Estimated by a model fitted to DFT

Formula  Space group  Case  Functional  Remark  Result
alpha-Al2O3  R-3c, #167  rhenium-lutetium pair (Re_Al–Lu_Al)  ML-hybrid DFT (HSE06)  shallow levels aren't counted  transition level above valence band (+4/+3) 0.77 eV
monoclinic HfO2  -  tantalum-boron pair (Ta_Hf–B_Hf)  ML-predicted hybrid DFT (HSE06)  -  binding energy (positive if they attract) (B_Hf(-1) + Ta_Hf(-1) → B_Hf–Ta_Hf(-2)) 0.43 eV
4H-SiC  P63mc  Al on Si's site next to interstitial Cr  estimated hybrid DFT (HSE06)  -  binding energy (positive if they attract) (Al_Si(-1) + Cr_i(+2) → Al_Si–Cr_i(+1)) 1.42 eV
ZnTe  F-43m  Se migration by the interstitial mechanism, zinc-blende, charge 0  ML-predicted DFT (r2SCAN)  -  migration barrier 0.6 eV
wurtzite GaN  -  carbon-scandium pair (C_i–Sc_Ga)  surrogate hybrid DFT (HSE06)  -  binding energy (positive if they attract) (Fermi level at the valence band's top) 0.34 eV
A-type La2O3  -  vacancy-iodine pair (Va_La–I_O)  surrogate hybrid DFT (HSE06)  -  binding energy (positive if they attract) (I_O(+2) + v_La(0) → I_O–v_La(+2)) 4.35 eV
C  Fd-3m, #227  copper-magnesium pair (Cu_i–Mg_C)  ML-estimated hybrid DFT (HSE06)  -  binding energy (positive if they attract) (Mg_C(0) + Cu_i(+1) → Mg_C–Cu_i(+1)) 2.8 eV
ZrSiO4  I41/amd, #141  tin hopping between interstitial positions, zircon-type, net charge +4  surrogate DFT (r2SCAN)  -  migration barrier 1.39 eV
β-Ga2O3  C2/m, #12  potassium-carbon pair (K_i–C_i)  ML-estimated hybrid DFT (HSE06)  -  binding energy (positive if they attract) (Fermi level at the host's own trapped hole's level) -0.5 eV
HfZrO4  Pc  La on Hf's site next to Li on Hf's site, an ordered alloy  estimated hybrid DFT (HSE06)  shallow levels aren't counted  transition level above valence band (+2/+1) 0.49 eV
Si  Fd-3m, #227  chlorine hopping between interstitial positions, diamond-cubic, singly negative  estimated hybrid DFT (HSE06)  -  migration barrier 1.22 eV
alpha-quartz SiO2  P3221  C on O's site next to a vacancy of Si  surrogate hybrid DFT (HSE06)  shallow levels aren't counted  transition level above valence band (-1/-2) 5.42 eV
α-quartz GeO2  P3121, #152  chromium-scandium pair (Cr_i–Sc_Ge)  ML-estimated hybrid DFT (HSE06)  shallow levels aren't counted  transition level above valence band (+2/+1) 0.39 eV
Ge-I  -  nitrogen-vacancy pair (N_i–Va_Ge)  estimated hybrid DFT (HSE06)  shallow levels aren't counted  transition level above valence band (-1/-2) 0.64 eV
InGaZnO4  P2/m, #10  fluorine-niobium pair (F_i–Nb_Ga), ordered alloy  ML-hybrid DFT (HSE06)  shallow levels aren't counted  transition level above valence band (+2/+1) 0.24 eV
GaAs  F-43m, #216  gallium-vacancy-assisted migration of gallium-site manganese, zinc-blende, doubly negative  estimated hybrid DFT (HSE06)  -  migration barrier 2.18 eV
monoclinic ZrO2  -  oxygen-yttrium pair (O_i–Y_Zr)  estimated hybrid DFT (HSE06)  shallow levels aren't counted  transition level below conduction band (-1/-3) 2.56 eV
h-BN  -  zirconium-nitrogen pair (Zr_B–N_B)  estimated hybrid DFT (HSE06)  shallow levels aren't counted  transition level above valence band (+2/+1) 0.72 eV
zinc-blende SiGe  F-43m  Bi on Si's site next to a vacancy of Si, an ordered alloy  ML-hybrid DFT (HSE06)  -  binding energy (positive if they attract) (Bi_Si(+1) + v_Si(-1) → Bi_Si–v_Si(0)) 0.7 eV
BeO  P63mc, #186  copper hopping between interstitial positions, wurtzite, singly negative  estimated hybrid DFT (HSE06)  -  migration barrier 0.72 eV
BAs  F-43m, #216  boron-vacancy-assisted migration of boron-site silver, zinc-blende, singly positive  ML-estimated hybrid DFT (HSE06)  -  migration barrier 3.39 eV
β-Si3N4  -  yttrium-boron pair (Y_Si–B_Si)  ML-estimated hybrid DFT (HSE06)  -  binding energy (positive if they attract) (Fermi level at the valence band's top) 1.33 eV
rhombohedral LaAlO3  -  tantalum-scandium pair (Ta_La–Sc_La)  surrogate hybrid DFT (HSE06)  -  binding energy (positive if they attract) (Sc_La(0) + Ta_La(-1) → Sc_La–Ta_La(-1)) 0.14 eV
cassiterite (SnO2)  -  chlorine-carbon pair (Cl_O–C_Sn)  ML-hybrid DFT (HSE06)  -  binding energy (positive if they attract) (C_Sn(0) + Cl_O(+1) → C_Sn–Cl_O(+1)) 1.42 eV
alpha-SnO  -  nitrogen-fluorine pair (N_i–F_i)  ML-predicted hybrid DFT (HSE06)  -  binding energy (positive if they attract) (between neutral defects) 1.23 eV
2H-WS2  -  fluorine-aluminum pair (F_i–Al_W)  surrogate hybrid DFT (HSE06)  -  binding energy (positive if they attract) (between neutral defects) -0.12 eV
C-type Y2O3  -  titanium-hafnium pair (Ti_Y–Hf_Y)  ML-estimated hybrid DFT (HSE06)  -  binding energy (positive if they attract) (Hf_Y(0) + Ti_Y(-1) → Hf_Y–Ti_Y(-1)) 0.29 eV
cubic GaP  -  yttrium-manganese pair (Y_Ga–Mn_Ga)  surrogate hybrid DFT (HSE06)  -  binding energy (positive if they attract) (Mn_Ga(0) + Y_Ga(0) → Mn_Ga–Y_Ga(0)) 0.18 eV
YOF  R-3m  Mn migration by the interstitial mechanism, rhombohedral, charge +2  estimated DFT (r2SCAN)  -  migration barrier 1.36 eV
CaF2  Fm-3m  Sr on Ca's site next to Zn on Ca's site  ML-predicted hybrid DFT (HSE06)  -  binding energy (positive if they attract) (Sr_Ca(0) + Zn_Ca(-2) → Sr_Ca–Zn_Ca(-2)) 0.26 eV